These calculated values have been blurred a little, so none is exact.

In the case of the Si(Hf)-F(O) complex in ordered Hf0.5Zr0.5O2 (No. 7, ordered alloy phase) (remark: some electrons of F_O–Si_Hf(-2) may be the host's own; some electrons of F_O–Si_Hf(-3) may be the host's own), the Ec − ε(3-/2-) from approximate HSE is about 0.3 eV.
Approximate HSE predicts the Ec − ε(+/2+) for the V(Si)-F(C) complex in 4H-CSi to be about 2.43 eV.
Note on the Mg(B)-C(B) complex in hexagonal BN (remark: C_B–Mg_B(-2) has rearranged away from the named sites): Ec − ε(2-/0) with approximate HSE is 0.48 eV.
[approximate HSE] The Ec − ε(0/3+) for C on Al's site next to C on O's site in α-Al2O3 (R-3c) (remark: a level of C_Al–C_O may be missing) is about 5.02 eV.
Approximate HSE predicts the Ec − ε(4-/2-) for the Si(Al)-Mg(Al) complex in corundum (Al2O3) (remark: some electrons of Mg_Al–Si_Al(-4) may be the host's own) to be about -0.13 eV.
Result for the point defect C(B) in h-BN, approximate HSE level, Ec − ε(-/0): 0.28 eV.
In approximate HSE, the Ec − ε(2+/3+) associated with the Y(Ge)-N(O) complex in quartz-type GeO2 (remark: N_O–Y_Ge(+3) can rearrange into a lower defect; N_O–Y_Ge(+3) may not be converged; N_O–Y_Ge can rearrange into a lower defect; the host may rearrange around N_O–Y_Ge(+2); a lower state of N_O–Y_Ge(+3) may be missing) is about 5.06 eV.
The approximate HSE data give the Ec − ε(0/+) for the Zn(Cu)-Cl(O) complex in Cu2O (No. 224) as about 0.97 eV.
Estimated Ec − ε(2-/-) for Ca on Zr's site next to a vacancy of O in monoclinic ZrO2 (P21/c) (approximate HSE): 0.7 eV.
With approximate HSE, the Ec − ε(2-/-) for the V(N)-O(N) complex in wurtzite AlN is 0.25 eV.
The approximate HSE prediction for the Ec − ε(+/2+) of the V(Al)-Mg(Al) complex in θ-Al2O3 (remark: Mg_Al–v_Al(+2) can rearrange into a lower defect; the host may rearrange around Mg_Al–v_Al(+2); the host may rearrange around Mg_Al–v_Al(+1); Mg_Al–v_Al can rearrange into a lower defect) is 6.63 eV.
The approximate HSE functional places the Ec − ε(-/+) for the F(i)-Ti(Si) complex in 4H-CSi at about 1.90 eV.
If approximate HSE is used for O vacancy in monoclinic ZrO2 (P21/c), the resulting Ec − ε(-/0) is about 0.46 eV.
As for the point defect S(O) in alpha-quartz GeO2, the Ec − ε(0/+) with approximate HSE comes out at about 3.9 eV.
For the V(Cd)-P(Te) complex in zinc-blende CdTe (remark: P_Te–v_Cd(+3) can rearrange into a lower defect; the host may rearrange around P_Te–v_Cd(+1); P_Te–v_Cd can rearrange into a lower defect), the Ec − ε(+/3+) expected from approximate HSE is about 1.03 eV.
As for the Ga(Si)-Cl(C) complex in 4H-CSi (No. 186), the Ec − ε(2-/-) with approximate HSE comes out at -0.60 eV.
Note on interstitial H next to interstitial H in h-BN (P63/mmc): Ec − ε(2-/0) with approximate HSE is about 0.47 eV.
